Machine-learning estimates, not calculations

formula, functional, remark, ideal work of separation (W_sep) [J/m2]
V8N (100) on top of Sn (100), ML-predicted r2SCAN+rVV10, -, 3.19
Ti5Si3 (10-10) on top of IrO2 (100), ML-predicted r2SCAN+rVV10, -, 5.82
Pm-3m TiTc(111) on Pm-3m TmTl(110), ML-predicted r2SCAN+rVV10, -, 3.14
BP (110) on top of TeO2 (101), ML-predicted r2SCAN+rVV10, -, 1.12
Ibam Ti6Ge5(010) on Pna21 ZnSiN2(010), ML-predicted r2SCAN+rVV10, this method failed a lab check: work of separation, 2.48
Pm-3m CuAu3(100) on Fddd Ag2SO4(111), ML-predicted r2SCAN+rVV10, this method failed a lab check: work of separation, 1.34
NbSb2 (10-1) on top of NiMnSb (111), ML-predicted r2SCAN+rVV10, -, 2.07
HfC (100) on top of SnF4 (001), ML-predicted r2SCAN+rVV10, this method failed a lab check: work of separation, 1.3
ScNi2 (100) on top of HfMo2 (100), ML-predicted r2SCAN+rVV10, -, 4.39
LaMg3 (100) on top of HoTe (100), ML-predicted r2SCAN+rVV10, -, 1.21
BiTaO4 (010) on top of SnO2 (101), ML-predicted r2SCAN+rVV10, -, 0.61
BaSrTi2O6 (100) [perovskite (110)] on top of Si3Ge (110) [diamond structure (100)], ML-predicted r2SCAN+rVV10, -, 1.38